These calculated values have been blurred a little, so none is exact.

In this work, the ΔE_seg (bulk reference) for substitutional In on Si site 1 of plane 5, with 4 Si nearest neighbors, in sample 4 of an amorphous Ni0.50Si0.50 contact to Si at the approximate r²SCAN (VASP, relaxed, k points: 4, spin orbit: False) level is about -0.22 eV.
Based on approximate r²SCAN, the strongest segregation energy for the Mo(O) alloy at 900 K is estimated at about -2.7 eV.
In approximate HSE06, the E_c(Si0.75Ge0.25) - E_c(Si) associated with the interface between the Si0.75Ge0.25 film and the Si(110) substrate (remark: the alloy is an ordered stand-in) is about 0.11 eV.
When the complex formed by Sb replacing Sn and N replacing O in tetragonal rutile O2Sn is treated with approximate HSE06, the metastable (+3/+2) triple donor level below the conduction band is 1.56 eV.
The approximate HSE06 data give the metastable (+4/+3) transition level below the conduction band for C on O's site next to La on Zr's site in monoclinic ZrO2 (P21/c) as 3.19 eV.
Within the approximate HSE06 approximation, the binding energy E_b (E_F at the CBM, isolated defects minus complex) for the complex formed by a H interstitial defect and N replacing O in zircon-type HfO4Si (remark: N_O–H_i(-2) is lower with its parts further apart) takes the value about -0.7 eV.
For the complex formed by a vacancy on the O sublattice and B replacing Be in wurtzite BeO (remark: B_Be–v_O(-3) can rearrange into a lower defect; B_Be–v_O can rearrange into a lower defect), the (-1/-3) transition level below the conduction band at the approximate HSE06 level of theory is about 2.06 eV.
The approximate HSE06 result for the binding energy E_b (E_F at the CBM, isolated defects minus complex) of the complex formed by Li replacing Ga and Hf replacing Ga in monoclinic Ga2O3 is 1.27 eV.
Approximate r²SCAN (Ansatz, relaxing) puts the segregation energy per defect for a (11-22) grain boundary in Ru with S in hole 2 at about 0.13 eV.
The (+2/+1) double donor level below the conduction band obtained with approximate HSE06 for the complex formed by Ti replacing Ga and F replacing O in β-Ga2O3 (C2/m) is about 0.57 eV.
If approximate r²SCAN (VASP, relaxed) is used for a substitutional selenium impurity at the a-Ti0.50(Si,Ge)0.50-on-Si0.5Ge0.5 contact (sample 11, atomic plane 1, Si site 1, first shell of 2 Ge and 2 Si), the resulting electron injection barrier shift is -0.5 eV.
Method: approximate r²SCAN; property: strongest segregation energy; structure: the Al(Tl) alloy at 450 K; value: about -1.1 eV.
Next is S for Si in plane 1 (site 3, with 2 Ti, 2 Ge and 1 Si as neighbours) at a contact of amorphous Ti0.50(Si,Ge)0.50 on Si0.5Ge0.5, wide sample 3, where approximate r²SCAN (VASP, relaxed) puts the ΔE_seg (bulk reference) at -2.52 eV.
The approximate r²SCAN with HSE06 band edges number for the electron barrier height of ZrB2 on β-Ga2O3(001) (remark: this method failed its lab check) is about 0.24 eV.
